# A fitted model's guesses for known or invented materials (not calculations)

ML-r2SCAN meta-GGA run on orthorhombic Nb₂ThO₇(011) slab in Cmcm finished: ionization potential (IP) = 7.2 eV
ML-r2SCAN meta-GGA run on rhombohedral SrBa₂TeO₆(112̄0) slab in R3̄ finished: ionization potential (IP) = 5.4 eV
ML-r2SCAN meta-GGA run on Sr2MgC2O7 in P-421m, (111) surface finished: ionization potential (IP) = 5.6 eV
ML-r2SCAN meta-GGA run on rhombohedral Na₆P₄Pd₂Se₂O₁₃(112̄0) slab in R3c finished: ionization potential (IP) = 4.4 eV
ML-r2SCAN meta-GGA run on triclinic FeP₂O₇(001) slab in P1̄ finished: ionization potential (IP) = 8.5 eV
ML-r2SCAN+U+rVV10 run on PbMg2O4 in I41/a, (001) surface finished: ionization potential (IP) = 6.4 eV
ML-r2SCAN+U run on MgTiTeO6 in P-31c, (0001) surface finished: ionization potential (IP) = 8.0 eV
ML-r2SCAN meta-GGA run on Zr3Zn2Cr6CdSe18 in P21, (102) surface finished: ionization potential (IP) = 5.4 eV
ML-r2SCAN meta-GGA run on tetragonal BeGeTeO₆(110) slab in P4₂nm finished: ionization potential (IP) = 7.9 eV
ML-r2SCAN+U+rVV10 run on Fe13Ni2P6O28 in P1, (001) surface finished: ionization potential (IP) = 4.9 eV
ML-r2SCAN meta-GGA run on cubic chromium sulfide bromide(100) slab in F4̄3m finished: ionization potential (IP) = 6.0 eV
ML-r2SCAN meta-GGA run on orthorhombic ZrAlCaN₃(110) slab in Cmcm finished: ionization potential (IP) = 4.1 eV
ML-r2SCAN meta-GGA run on orthorhombic Ba₂OS(010) slab in Pmmn finished: ionization potential (IP) = 3.7 eV
ML-r2SCAN meta-GGA run on tetragonal CoTeCl(101) slab in P4/nmm finished: ionization potential (IP) = 5.6 eV
ML-r2SCAN meta-GGA run on triclinic W₇Sb₁₆O₄₈Te(12̄0) slab in P1 finished: ionization potential (IP) = 6.1 eV
ML-r2SCAN+rVV10 run on rhombohedral Zn₂CuTmTe₄(112̄0) slab in R3m (remark: 4f levels left out) finished: ionization potential (IP) = 5.0 eV
ML-r2SCAN+D4 run on trigonal Sb₄As₂S₃(0001) slab in P3̄m1 finished: ionization potential (IP) = 5.5 eV
ML-r2SCAN meta-GGA run on rhombohedral Al₃O₃N(101̄0) slab in R3̄m finished: ionization potential (IP) = 6.0 eV
ML-r2SCAN meta-GGA run on monoclinic Ge₃Mo₂O₁₂(201̄) slab in C2/c finished: ionization potential (IP) = 8.3 eV
ML-r2SCAN+rVV10 run on monoclinic ordered K₁.₅Na₀.₅CeS₃(110) slab in C2/m finished: ionization potential (IP) = 4.7 eV
ML-DFT (PBEsol) run on MgZrN2 in R-3m, (01-12) surface finished: ionization potential (IP) = 4.5 eV
ML-r2SCAN+rVV10 run on rhombohedral Al₂NiS₄(0001) slab in R3̄m finished: ionization potential (IP) = 5.1 eV
ML-r2SCAN meta-GGA run on Si4C3PH in Pnma, (100) surface finished: ionization potential (IP) = 5.2 eV
ML-r2SCAN meta-GGA run on tetragonal BeNa₂SiC₂(110) slab in I4̄2d finished: ionization potential (IP) = 2.7 eV
ML-r2SCAN meta-GGA run on InTaO4 in P2/c, (11-1) surface finished: ionization potential (IP) = 7.3 eV
ML-r2SCAN meta-GGA run on SrSn2O5 in Pbam, (201) surface finished: ionization potential (IP) = 5.9 eV
ML-r2SCAN+rVV10 run on orthorhombic Al₂BiDyO₆(130) slab in Imm2 (remark: 4f levels left out) finished: ionization potential (IP) = 6.0 eV
ML-r2SCAN meta-GGA run on triclinic Tl₂Te₃O₇(001) slab in P1̄ finished: ionization potential (IP) = 5.7 eV
ML-r2SCAN meta-GGA run on monoclinic CdMg₂Se₃(010) slab in Cc finished: ionization potential (IP) = 6.4 eV
ML-r2SCAN+rVV10 run on tetragonal HgSrCl₄(100) slab in I4₁/amd finished: ionization potential (IP) = 7.7 eV
ML-r2SCAN+U+rVV10 run on triclinic PuBi₆O₁₂(122) slab in P1̄ finished: ionization potential (IP) = 5.3 eV
ML-r2SCAN+rVV10 run on tetragonal silver gallium sulfide(001) slab in I4̄2d finished: ionization potential (IP) = 6.0 eV